Rough figures, taken from calculations and perturbed at random

Compound; Symmetry; Case; Functional; Pair binding energy for Fermi level at the conduction band minimum (energy cost of separating the pair) [eV]
polar orthorhombic hafnium(IV) oxide; #29; Zr-Si pair (Zr_{Hf}–Si_{Hf}); approximate HSE06; -0.72